Estimates, from a fitted model

Columns: ML-estimated energy of formation [eV/atom]; ML-estimated tensile modulus [GPa]; ML-estimated microhardness [GPa]; ML-estimated highest phonon frequency [cm⁻¹]; ML-estimated Debye temperature Θ_D [kelvin]
Nd0.95Pr0.05CoO2.985: -2.59 226 12.0 674 470
KH<sub>2</sub>NO<sub>3</sub>: -0.89 20.2 0.70 2553 260
Na<sub>3</sub>SrNbSnO<sub>7</sub>: -2.47 123 5.2 755 420
Cs2AgNdCl6 (Fm-3m): -2.18 26.9 0.91 282 170
CrFO: -2.65 181 10.5 685 560
FeICl<sub>7</sub>: -0.61 16.8 1.10 415 160
KVSiO<sub>5</sub>: -2.69 100 5.6 1114 480
Fe<sub>5</sub>Cd<sub>3</sub>: 0.11 113 3.17 260 290
Sn<sub>3.94</sub>Si<sub>0.06</sub>P<sub>2.65</sub>: -0.14 81 2.20 272 260
Dy<sub>2</sub>Te<sub>2</sub>Al: -1.27 74 3.06 279 210
Eu<sub>5</sub>Pt<sub>2</sub>: -0.72 37.1 1.18 124 140
B21Pt8: -0.05 248 18.0 1012 430
HoH<sub>1.82</sub>O<sub>0.18</sub>: -1.01 144 5.4 1232 400
RbAlH4: -0.29 15.4 1.11 1845 230
SeNi<sub>2</sub>In: -0.35 91 2.92 255 240
NdNb3O9: -3.12 180 7.9 907 470